orthorhombic ordered SnTe₀.₈Se₀.₂ (space group Pmmm) | ML-DFT (r2SCAN) | reflectance (633 nm): 73.4 %
tetragonal Ca₄YAg₅ (space group P4/mmm) | ML-DFT (r2SCAN) | reflectance (633 nm): 61.4 %
orthorhombic WAg₆Cu₅ (space group Cmmm) | ML-DFT (r2SCAN) | reflectance (633 nm): 69.7 %
tetragonal Ni₄Pd₄Cu (space group I4mm) | ML-DFT (r2SCAN) | reflectance (633 nm): 71.1 %
triclinic Pd₃Zn₂Mg₂ (space group P1) | ML-DFT (r2SCAN) | reflectance (633 nm): 70.5 %
rhombohedral BaNiGa₂ (space group R3̄m) | ML-DFT (r2SCAN) | reflectance (633 nm): 47.1 %
orthorhombic YGe₃ (space group Pmmn) | ML-DFT (r2SCAN) | reflectance (633 nm): 64.7 %
La14Y3MgIn3Ni4 (space group C2/m) | ML-DFT (r2SCAN) | reflectance (633 nm): 59.3 %
rhombohedral Ti₈ZnSn₄Ir₃ (space group R3m) | ML-DFT (r2SCAN) | reflectance (633 nm): 53.2 %
tetragonal LaY₂Sc₂ (space group P4/mbm) | ML-DFT (r2SCAN) | reflectance (633 nm): 58.4 %
monoclinic La₆Ir₃Te (space group P2₁/m) | ML-r²SCAN+rVV10 | reflectance (633 nm): 39.9 %
cubic U₃IrPd (space group Pm3̄m) | ML-DFT (r2SCAN) | reflectance (633 nm): 63.1 %
orthorhombic Ba₃Ag₄Bi₄ (space group Immm) | ML-DFT (r2SCAN) | reflectance (633 nm): 45.9 %
orthorhombic Pd₅CuAl₆ (space group Immm) | ML-DFT (r2SCAN) | reflectance (633 nm): 69.1 %
monoclinic Mg₄Ga₃Co₂Ru (space group P2/m) | ML-DFT (r2SCAN) | reflectance (633 nm): 55.2 %
tetragonal Ac₂Th₅CdSb₂Te₆ (space group P4̄2m) | ML-r²SCAN+rVV10 | reflectance (633 nm): 26.6 %